Rough figures, taken from calculations and perturbed at random

* 2H-WS2 in P63/mmc, nearest-neighbour configuration of the C-on-S substitution and the N_S substitutional defect: approximate HSE06 (remark: C_S–N_S(-2) has its parts in two layers) binding energy with the Fermi level at the conduction band's bottom -0.09 eV
* zinc-blende GaAs in F-43m, Ga_As-O_As pair: approximate HSE06 energy released by the reaction Ga_As(-1) + O_As(+1) → Ga_As–O_As(0) 0.59 eV
* polar orthorhombic HfO2, C-on-O substitution as a nearest neighbour of La occupying one Hf site: approximate HSE06 (remark: the host may rearrange around C_O–La_Hf(+5); C_O–La_Hf(+5) may not be converged; the host may rearrange around C_O(+6); C_O(+6) may not be converged) binding energy for C_O(+6) + La_Hf(-1) → C_O–La_Hf(+5) 1.63 eV
* cuprite Cu2O, substitutional chlorine on the oxygen sublattice beside chlorine in place of one oxygen atom: approximate HSE06 binding energy, neutral complex from neutral partners 1.78 eV
* Hf0.5Zr0.5O2 in hafnia's polar orthorhombic form, with Hf and Zr in alternate (001) planes, Sr atom occupying a Hf site beside C replacing an O atom: approximate HSE06 complex binding energy for total charge 0 1.56 eV
* wurtzite GaN, interstitial F atom and Zn substituting for Ga side by side: approximate HSE06 (remark: Zn_Ga–F_i(+1) can rearrange into a lower defect; Zn_Ga–F_i can rearrange into a lower defect; F_i can rearrange into a lower defect) stabilization energy of the pair in Zn_Ga(0) + F_i(+1) → Zn_Ga–F_i(+1) 0.81 eV
* 3C-SiC, B on C's site next to N on C's site: approximate HSE06 reaction energy gain for B_C(-1) + N_C(+1) → B_C–N_C(0) 0.36 eV
* α-quartz SiO2 in P3221, F_O substitutional defect immediately neighbouring a vacancy on the O sublattice: approximate HSE06 (remark: F_O–v_O(+3) may not be converged) complex binding energy for total charge +3 -0.7 eV